GaInMg$_3$ (Cmcm, no. 63) was studied in ML-r2SCAN+rVV10, where its imaginary part of the interband dielectric function at 5 eV equals 1.3.

Ca3AlAs3 (Pnma) was studied in ML-r2SCAN+rVV10, where its vibrational free energy F$_{vib}$ at T = 600 K equals -148 meV per atom.